Values estimated by a neural network for possibly hypothetical materials (not first-principles results).

Task: estimate the ML-r2SCAN meta-GGA result for NaCuZrSe2S (Cmcm).
Answer: estimated min. direct gap (incl. SOC) 0.47 eV

Q: What does ML-r2SCAN+rVV10 give for Fr3Cs6Hg5Cl19 (P2)?
A: The estimated min. direct gap (incl. SOC) is 2.41 eV.

Task: estimate the ML-HSE06 hybrid DFT result for Sr2GeF8 (Pm).
Answer: estimated min. direct gap (incl. SOC) 7.74 eV

Task: estimate the ML-HSE06 hybrid DFT result for ordered K1.5Na0.5Se (Ibam).
Answer: estimated min. direct gap (incl. SOC) 2.84 eV

Task: estimate the ML-HSE06 hybrid DFT result for YInSnI6 (P312).
Answer: estimated min. direct gap (incl. SOC) 2.64 eV

Q: What does ML-r2SCAN+rVV10 give for Pb7H16ClN3SSn (P-1)?
A: The estimated min. direct gap (incl. SOC) is 1.88 eV.

Q: What does ML-HSE06 hybrid DFT give for O4H16Br6N2F (Pnnm)?
A: The estimated min. direct gap (incl. SOC) is 3.44 eV.

Q: What does ML-HSE06 hybrid DFT give for TlInW2O8 (P2/c)?
A: The estimated min. direct gap (incl. SOC) is 4.23 eV.